| Formula | Symmetry | System | Method | Remark | Result |
|---|---|---|---|---|---|
| tetragonal Zr<sub>2</sub>Pt<sub>2</sub>GaSb | I-42d, tetragonal | Fe-on-Sb substitution (FeSb), in the growth that favours it most | ML-r²SCAN with HSE06 band edges | further charges may be stable | formation energy (E<sub>F</sub> = E<sub>g</sub>/2) 2.17 eV |
| NiSi<sub>2</sub>(111)/1L h-BN junction | - | - | ML-r²SCAN+rVV10 with HSE06 band edges | this method failed a lab check | Φ<sub>Bn</sub> 3.20 eV |
| bilayer TiSiS | - | - | ML-r²SCAN+rVV10 | this method failed a lab check | work of adhesion 0.469 J/m² |
| Co(0001)/1L Bi<sub>2</sub>Te<sub>3</sub> junction | - | - | ML-r²SCAN+rVV10 with HSE06 band edges | this method failed a lab check | Φ<sub>Bn</sub> -0.82 eV |
| LaCu<sub>2</sub>/CdS(10-10) interface | - | - | ML-r2SCAN | - | interfacial energy σ -1.94 J/m² |
| cubic AgZr<sub>4</sub>S<sub>8</sub> | F-43m, cubic | (111)-oriented surface | ML-r2SCAN | - | workfunction 4.42 eV |
| R-3m Bi2GeTe4(0001) on Fm-3m LiF(100) | - | - | ML-r²SCAN+rVV10 with HSE06 band edges | - | VBM of Bi<sub>2</sub>GeTe<sub>4</sub> relative to LiF 4.47 eV |
| orthorhombic Cd<sub>3</sub>V<sub>2</sub>O<sub>8</sub> | Cmce, orthorhombic | neutral Cd vacancy (Vac<sub>Cd</sub>), Cd-rich | ML-r2SCAN | - | defect formation enthalpy ΔH<sub>f</sub> 6.04 eV |
| amorphous SiO2/HfO2 with an oxide layer of 50% Nd and 50% Sc, at 3.6×10¹⁴ cations/cm² | - | - | ML-r2SCAN | a learned potential made the glass; this method failed a lab check; the HfO2 is largely crystalline | threshold-voltage change (ΔV<sub>TH</sub>) -0.381 V |
| tetragonal Sc<sub>9</sub>Co<sub>4</sub>Ge<sub>2</sub>Si | P4/mmm, tetragonal | neutral Sc vacancy (VSc), Sc-rich | ML-r2SCAN | - | defect formation enthalpy ΔH<sub>f</sub> 0.96 eV |
| Pnma YCuS2(100) on Fddd Sc2Te3(001) | - | - | ML-r²SCAN+rVV10 | this method failed a lab check | interfacial work of separation 0.59 J/m² |
| triclinic Ir<sub>3</sub>OsBr<sub>2</sub>O<sub>11</sub> | P1, triclinic | - | ML-r²SCAN+rVV10 | - | plasma frequency 1.61 eV |
| cubic CoAs<sub>3</sub> | Im-3, cubic | N-on-As substitution (NAs) | ML-r²SCAN with HSE06 band edges | further charges may be stable | E(0/-) - E<sub>VBM</sub> 0.21 eV |
| orthorhombic MnZnCo<sub>6</sub>Si<sub>4</sub> | Ima2, orthorhombic | (010)-oriented surface | ML-r2SCAN | - | workfunction 4.76 eV |
| interface between Mg<sub>3</sub>Hf and a-SiO<sub>2</sub> | - | - | ML-r2SCAN | a learned potential made the glass | ideal work of separation with unrelaxed surfaces 1.19 J/m² |
| bilayer LuGeTe | - | - | ML-r²SCAN+rVV10 | this method failed a lab check | work of adhesion 0.379 J/m² |
| Zr3S | R32 | - | ML-r²SCAN+rVV10 | - | G 54 GPa |
| orthorhombic Na<sub>5</sub>TiCl<sub>8</sub> | Cmmm, orthorhombic | - | ML-r²SCAN+U+rVV10 | - | heat of formation -2.03 eV/atom |
| TaVB2 | Cmcm | (110) surface | ML-r2SCAN | - | γ<sub>surf</sub> 3.75 J/m² |
| Ag2ZnSiTe4 | I-4 | Mg on Zn's site | ML-r²SCAN+rVV10 with HSE06 band edges | further charges may be stable | E(0/-) - E<sub>VBM</sub> 1.77 eV |
| monolayer HfS2 on Ag(110) | - | - | ML-r²SCAN+rVV10 with HSE06 band edges | this method failed a lab check | Φ<sub>Bn</sub> 0.23 eV |
| tetragonal La<sub>3</sub>Cu<sub>2</sub>AmO<sub>8</sub> | P4mm, tetragonal | (100)-oriented surface | an ML model of the study of adsorption in HSE06+D4 (starting from r²SCAN's structures) | - | adsorption energy ΔE_S calculated with HSE06+D4 -0.38 eV |
| junction between GaP<sub>0.1875</sub>As<sub>0.8125</sub> and In<sub>0.4375</sub>Al<sub>0.125</sub>Ga<sub>0.4375</sub>As<sub>0.5</sub>P<sub>0.5</sub> (substrate: InP(001)) | - | - | ML-HSE06 with spin–orbit coupling | this method failed a lab check | CBM of In<sub>0.4375</sub>Al<sub>0.125</sub>Ga<sub>0.4375</sub>As<sub>0.5</sub>P<sub>0.5</sub> relative to GaAs<sub>0.8125</sub>P<sub>0.1875</sub> 0.09 eV |
| cubic LiInPr<sub>4</sub>O<sub>8</sub> | F-43m, cubic | - | ML-r2SCAN | - | electronic dielectric constant 3.92 |